Crystal & Space group & Method & Remark & Band gap pressure coefficient [meV/GPa] \\
\hline
Ca$_{4}$Cd$_{6}$Cl$_{15}$F$_{5}$ & R3m & ML-r2SCAN+rVV10 & - & 47 \\
Tl$_{2}$Cd$_{3}$Te$_{4}$ & C2/c & ML-r2SCAN+rVV10 & - & -80 \\
MgFeSn$_{2}$O$_{6}$ & P1 & ML-r2SCAN+U & - & 7 \\
PbRbGeSe$_{3}$ & Cc & ML-DFT (r2SCAN) & - & -70 \\
Ca$_{3}$LaV$_{2}$Mn$_{2}$O$_{12}$ & P1 & ML-r2SCAN+U & - & -23 \\
C13H14N4O3S & P-1 & ML-r2SCAN+rVV10 & - & -82 \\
Sr2TeSe & R-3m & ML-r2SCAN+rVV10 & - & -61 \\
Ag$_{6}$CdF$_{8}$ & R-3 & ML-r2SCAN+U & - & -13 \\
TlGaSe3 & Cc & ML-DFT (r2SCAN) & - & -28 \\
RaCuFeF$_{7}$ & C2 & ML-r2SCAN+U & - & -20 \\
Li$_{5}$H$_{29}$I$_{2}$O$_{24}$ & P-1 & ML-r2SCAN+rVV10 & - & 15 \\
C11H14OS & P-1 & ML-r2SCAN+rVV10 & - & -107 \\
DyGdO$_{3}$ & I-42m & ML-r2SCAN+U & 4f levels left out & 18 \\
CdZnO$_{2}$ & Cm & ML-DFT (r2SCAN) & - & 4 \\
potassium perchlorate & I4$_{1}$/amd & ML-DFT (r2SCAN) & - & 137 \\
BaCaAuSb & F-43m & ML-r2SCAN+rVV10 & - & -29 \\
Ca$_{3}$MgTiWO$_{9}$ & P6$_{3}$mc & ML-DFT (r2SCAN) & - & 3 \\
WSeS & Pnnm & ML-r2SCAN+rVV10 & - & -73 \\
SnAsO$_{10}$ & C2/m & ML-r2SCAN+rVV10 & - & -1 \\
Au$_{8}$I$_{7}$F & F-43m & ML-DFT (r2SCAN) & - & -56 \\
MnTi$_{4}$O$_{8}$ & P1 & ML-r2SCAN+U & - & -19 \\
C$_{9}$H$_{27}$Si$_{3}$Au & R32 & ML-r2SCAN+rVV10 & - & -28 \\
RbGaAs$_{2}$O$_{7}$ & P-1 & ML-DFT (r2SCAN) & - & 65 \\